| Crystal | Symmetry | Theory | Result |
|---|---|---|---|
| Cs6Be2ZnSi3Te12 | I-4, no. 82 | ML-r2SCAN+rVV10 and r2SCAN | binding energy of the electron polaron 28 meV |
| Sr2BiGaSe5 | Cmc2_1, no. 36 | ML-r2SCAN+rVV10 and r2SCAN | magnitude of the hydrostatic piezoelectric strain constant 1.98 pC/N |